Properties predicted by machine learning for materials that may not exist

MnAl (space group P213) | ML-r²SCAN | vibrational free energy (200 K) 30.8 meV/atom
CsIO3 (space group R3c) | ML-r²SCAN | vibrational free energy (200 K) 22.1 meV/atom
BaCa2(Te3O8)(TeO3)2 (space group C2/c) | ML-r²SCAN | vibrational free energy (200 K) 45.6 meV/atom
ZrSiO (space group P4/nmm, #129) | ML-r²SCAN | vibrational free energy (200 K) 49.2 meV/atom
SrAl2S4 (space group Fddd) | ML-r²SCAN | vibrational free energy (200 K) 29.9 meV/atom
CsK2V3P6 (space group Fd-3m) | ML-r²SCAN | vibrational free energy (200 K) 18.1 meV/atom
Ga2BaSiS6 (space group P1, #1) | ML-r²SCAN | vibrational free energy (200 K) 22.5 meV/atom
RhY3O6 (space group R-3, #148) | ML-r²SCAN | vibrational free energy (200 K) 52.5 meV/atom
ThSO3 (space group P21/m, #11) | ML-r²SCAN | vibrational free energy (200 K) 52.2 meV/atom
SnBi3Ag3Se8 (space group R-3m, #166) | ML-r2SCAN+rVV10 | vibrational free energy (200 K) -22.8 meV/atom
NiPdTe2O6 (space group C2, #5) | ML-r2SCAN+U | vibrational free energy (200 K) 47.2 meV/atom
Tl4BeBr6 (space group P4/mnc) | ML-r2SCAN+rVV10 | vibrational free energy (200 K) -32.5 meV/atom
ScMnLiF6 (space group P-31c, #163) | ML-r2SCAN+U | vibrational free energy (200 K) 40.2 meV/atom
FeLi2I4 (space group Cmmm, #65) | ML-r2SCAN+U | vibrational free energy (200 K) -16.7 meV/atom
W2MnMgO8 (space group P1, #1) | ML-r2SCAN+U | vibrational free energy (200 K) 61.9 meV/atom
PrTiP2 (space group Pnma) | ML-r²SCAN | vibrational free energy (200 K) 23.1 meV/atom
Sn3Ge3P2Au2S12 (space group P-1) | ML-r²SCAN | vibrational free energy (200 K) 14.1 meV/atom
CaLuBiFeO6 (space group Pc) | ML-r2SCAN+U | vibrational free energy (200 K) 39.1 meV/atom
MgSnN2 (space group I-42d) | ML-r²SCAN | vibrational free energy (200 K) 64.9 meV/atom
SnAlCuSe4 (space group I-4, #82) | ML-r²SCAN | vibrational free energy (200 K) 2.9 meV/atom
Co2Nd2Sr2SbAsO12 (space group C2/m, #12) | ML-r2SCAN+U | vibrational free energy (200 K) 48.1 meV/atom
Ca3LaBiS6 (space group P21/c) | ML-r2SCAN+rVV10 | vibrational free energy (200 K) 9.7 meV/atom
Ba2MnSnO6 (space group Fm-3m) | ML-r2SCAN+U | vibrational free energy (200 K) 44.0 meV/atom
BiSr2 (space group I4/mmm, #139) | ML-r2SCAN+rVV10 | vibrational free energy (200 K) -30.7 meV/atom